# Surrogate-model predictions for real and hypothetical materials

UNi3 (space group P63/mmc) by ML-r2SCAN => reflectance at 633 nm 58 %